Estimates, from a fitted model

Columns: ML-estimated band gap E_g [electron-volts]; ML-estimated elastic modulus [GPa]; ML-estimated formation enthalpy [eV/atom]; ML-estimated Debye temperature [K]
CsPb0.71Sn0.29I3 is 1.4 19 -1.06 112
Ga0.71In0.29N0.85Sb0.15 is 1.2 170 -0.36 439
Ca3V3BrO10 is 2.8 79 -2.84 406
CuBiSe0.58S0.42O is 0.9 90 -0.75 260
rubidium magnesium iodide Rb4MgI6 is 4.9 15 -1.62 116
Na3MnP3Se10 is 2.0 25 -0.61 175
Na4CoF6 is 4.5 64 -2.78 427
thallium indium tin selenide Tl0.91In0.9Sn0.09Se2 is 1.6 34 -0.56 149
Ni0.2Co1.8SiO4 is 3.7 160 -2.09 552
Hg3Dy2(SCl4)2 is 3.6 28 -1.53 146
NaNdP4S12 is 2.9 28 -0.74 231
samarium cadmium indium oxide SmCdIn5O10 (space group P2_1/c) is 3.2 150 -2.14 389
strontium aluminum iron oxide SrAl2Fe2O7 is 2.8 110 -2.69 464
samarium chromium iron oxide Sm2CrFeO6 is 1.9 220 -2.98 484
Ba0.4Sr0.6ScCuS3 is 2.1 90 -1.86 324
potassium zinc arsenide KZn4As3 (space group R-3m) is 1.0 50 -0.38 234
MgAgPS4 is 2.9 53 -0.72 280
Sc2Se2O is 1.5 110 -2.54 329
La3In0.7Al0.3Ge0.5S7 is 2.6 71 -1.89 281
AlAgOS is 2.9 73 -1.55 293
BaZnSeO is 3.3 78 -2.03 252
CsPbBr1.26I1.74 is 2.1 18 -1.22 110
tin gallium oxide Sn0.9Ga0.1O2 (space group P4_2/mnm) is 3.9 260 -1.99 551
lanthanum praseodymium selenide La0.7Pr1.3Se3 is 1.6 79 -2.19 236
BaBrCl is 6.9 36 -2.83 197
C3H6N4Br6 is 3.9 14 -0.04 172
CdH4C3.98Ti0.02S4N6 is 3.1 16 0.10 220
FeCrO4 (space group P42/mnm) is 1.0 120 -1.71 492
lithium sodium antimonide Li2NaSb is 1.5 53 -0.66 324
Na2K2B10O17 is 5.2 58 -2.62 459
KYbAl3Ag3S8 is 2.3 54 -1.23 245
thallium palladium iodide Tl2PdI6 is 1.1 16 -0.40 99.0